Estimates, from a fitted model

Columns: ML-estimated energy of formation [eV/atom]; ML-estimated Hill shear modulus [GPa]; ML-estimated thermal conductivity [W/(m K)]; ML-estimated melting point [kelvin]; ML-estimated mean atomic volume [Å³]
TeI2, -0.09 7.6 0.85 544 40.2
SiMo2, -0.37 130 19.6 2438 14.34
AlAu, -0.41 42 51 1170 16.86
RuN2O7, -0.43 11 2.63 520 13.25
Ti0.6Ce0.4O2, -3.47 69 4.26 1952 12.28
Nb3S, -0.59 80 8.1 1996 16.25
ICdBr3, -0.63 6.9 0.452 515 33.0
VGaMg2N4, -0.96 74 11.7 1869 11.82
Al3W4, -0.10 120 16.6 2164 14.97
FeHf [Pm-3m], -0.29 100 60 2139 15.66
SbSi2, 0.03 36 15.0 1039 23.3
HfAl0.66Zn2.34, -0.36 64 29.2 1376 16.40
Mo3I8, -0.36 8 1.28 746 35.1
GaAsF8, -2.40 13 2.21 424 13.78
Sn0.81Sb0.19Au, -0.14 21 30.2 700 22.4
Na5Te3 [I4/mcm], -1.01 12 1.27 1118 29.8
Te10Ag4Fe6S5, -0.25 17 2.11 953 23.4
Fe2TaSi, -0.41 120 22.0 2035 12.36
RbScF4, -3.88 27 2.54 1238 16.25
Na2SBr6, -0.82 6.8 0.73 606 29.4
SrGa3, -0.42 33 16.3 1051 22.9
LiHg3RhI2O4, -0.84 16 0.92 980 20.1
Rb3Ba2Dy3Y4F28, -4.18 30 1.48 1254 15.27
LiSi2O2, -1.85 44 6.0 1270 13.78
AgSb2 [Pa-3], 0.01 21 17.4 734 25.2
PdV2Li8O10, -2.26 40 2.70 1239 10.05
Gd2EuSr2SiO8, -3.52 57 2.07 2062 14.46
Mo3.2Pt0.8, -0.09 100 16.7 2135 15.41
Na2Ge2WSe6, -0.64 11 0.94 863 26.1
YTe2, -1.34 29 20.9 1667 28.7
Ba3P2 [Ia-3], -1.16 16 1.04 1591 35.3
GaSrSiClO4, -2.88 46 2.68 1631 14.24